{"formula": "Ba3Nb3CuSbPO16", "sg": "P312, #149", "xc": "ML-DFT-r2SCAN", "electron effective mass including polaronic renormalisation [m0]": 5.9}
{"formula": "GaSe2", "sg": "P-1", "xc": "ML-r2SCAN+rVV10 and r2SCAN", "electron effective mass including polaronic renormalisation [m0]": 0.358}
{"formula": "Sr2Sc2GeO7", "sg": "P21, #4", "xc": "ML-DFT-r2SCAN", "electron effective mass including polaronic renormalisation [m0]": 0.94}
{"formula": "PdO2", "sg": "R-3m", "xc": "ML-r2SCAN+U+rVV10 and r2SCAN+U", "electron effective mass including polaronic renormalisation [m0]": 0.86}
{"formula": "Zn4Si3B2I2N8", "sg": "P-1, #2", "xc": "ML-DFT-r2SCAN", "electron effective mass including polaronic renormalisation [m0]": 0.47}
{"formula": "ZnH2", "sg": "Ibam, #72", "xc": "ML-DFT-r2SCAN", "electron effective mass including polaronic renormalisation [m0]": 0.60}
{"formula": "BaLaAgSeS2", "sg": "Cmcm", "xc": "ML-r2SCAN+rVV10 and r2SCAN", "electron effective mass including polaronic renormalisation [m0]": 1.41}
{"formula": "BaAuGaSe3", "sg": "C2/m", "xc": "ML-DFT-r2SCAN", "electron effective mass including polaronic renormalisation [m0]": 0.53}